A fitted model's guesses for materials that may not exist:

Calculations on Ba21Mg14Bi5S25 in Fm-3m with ML-r2SCAN+rVV10, from the Fermi surface yield an average plasma frequency of 1.2 eV. Calculations on Er3MnSi3Pd2 in P4mm with ML-DFT-r2SCAN yield a Drude plasma energy ħΩ_p of 2.4 eV.